Estimates for ideal, clean interfaces

a monoclinic PbTi3O7(001)/cubic PbSe(111) stack was studied in ML-predicted r²SCAN+rVV10, where its work per unit area to separate the interface into two free surfaces equals 0.48 J/m².
Within ML-predicted r²SCAN+rVV10, a tetragonal TaO2(110)/α-ZnAl2S4(100) stack (remark: this method failed a lab check: work of separation) is found to have a work per unit area to separate the interface into two free surfaces of 1.47 J/m².
Within ML-predicted r²SCAN+rVV10, an AuCu3-type TmIn3(100)/orthorhombic AlO2H(100) stack (remark: this method failed a lab check: work of separation) is found to have a work per unit area to separate the interface into two free surfaces of 0.81 J/m².
P4/mmm MnIr(112) on R-3m Sb2Te3(0001) was studied in ML-predicted r²SCAN+rVV10 (remark: this method failed a lab check: work of separation), where its work per unit area to separate the interface into two free surfaces equals 1.75 J/m².
a hexagonal Nb3Se4(10-10)/α-W(100) stack was studied in ML-predicted r²SCAN+rVV10, where its work per unit area to separate the interface into two free surfaces equals 2.68 J/m².
a cubic LaNi2(111)/paraelectric BaAl2O4(0001) stack was studied in ML-predicted r²SCAN+rVV10 (remark: this method failed a lab check: work of separation), where its work per unit area to separate the interface into two free surfaces equals 2.47 J/m².
a δ-Ni2Si(001)/orthorhombic FeAl6(001) stack was studied in ML-predicted r²SCAN+rVV10, where its work per unit area to separate the interface into two free surfaces equals 3.63 J/m².
a tetragonal FePd(101)/hexagonal Ta2AlC(0001) stack was studied in ML-predicted r²SCAN+rVV10, where its work per unit area to separate the interface into two free surfaces equals 4.87 J/m².